Surrogate-model predictions

ZnGaInO4 [No. 10], complex formed by Mn in an interstitial position and In-site Ag (Mn_i–Ag_In), ordered alloy phase / ML-DFT-HSE06 / binding energy (positive if they attract) (Fermi level at the conduction band's bottom): 1.34 eV
C [Fd-3m], N on C's site next to interstitial Mn / ML-DFT-HSE06 / binding energy (positive if they attract) (N_C(+1) + Mn_i(+1) → N_C–Mn_i(+2)): 0.56 eV
m-ZrO2, complex formed by Zr-site W and Zr-site La (W_Zr–La_Zr) / ML-predicted DFT-HSE06 / binding energy (positive if they attract) (La_Zr(-1) + W_Zr(0) → La_Zr–W_Zr(-1)): 0.18 eV
monoclinic HfO2, complex formed by a Hf vacancy defect and Hf-site La (v_Hf–La_Hf) / ML-estimated DFT-HSE06 / binding energy (positive if they attract) (La_Hf(-1) + v_Hf(-4) → La_Hf–v_Hf(-5)): -0.21 eV
β-Ga2O3 [No. 12], complex formed by Ga-site C and Ga-site C (C_Ga–C_Ga) / ML-estimated DFT-HSE06 / binding energy (positive if they attract) (C_Ga(+1) + C_Ga(+1) + 2 e⁻ → C_Ga–C_Ga(0)): 1.76 eV
c-BN, complex formed by Ni in an interstitial position and B-site Al (Ni_i–Al_B) / surrogate DFT-HSE06 / binding energy (positive if they attract) (Fermi level at the conduction band's bottom): 0.95 eV
Ge, complex formed by Zn at a substitutional site and In at a substitutional site (Zn_Ge–In_Ge) / ML-predicted DFT-HSE06 / binding energy (positive if they attract) (In_Ge(-1) + Zn_Ge(-2) → In_Ge–Zn_Ge(-3)): -0.88 eV
alpha-quartz GeO2 [P3121], Ca on Ge's site next to Mg on Ge's site / estimated DFT-HSE06 / binding energy (positive if they attract) (Fermi level at mid-gap): 1.78 eV
CuAu-I ordered GaInAs2, complex formed by Fe in an interstitial position and a Ga vacancy defect (Fe_i–v_Ga), ordered alloy phase / ML-DFT-HSE06 / binding energy (positive if they attract) (v_Ga(-2) + Fe_i(+1) → v_Ga–Fe_i(-1)): 1.53 eV
Si, complex formed by Cu in an interstitial position and Cr in an interstitial position (Cu_i–Cr_i) / ML-estimated DFT-HSE06 / binding energy (positive if they attract) (Cr_i(+1) + Cu_i(0) → Cr_i–Cu_i(+1)): 0.58 eV
α-SnO [P4/nmm], Ga on O's site next to P on O's site / estimated DFT-HSE06 / binding energy (positive if they attract) (between neutral defects): 1.54 eV
alpha-Al2O3 [R-3c], N on O's site next to interstitial Ni / ML-predicted DFT-HSE06 / binding energy (positive if they attract) (Fermi level at the conduction band's bottom): 0.16 eV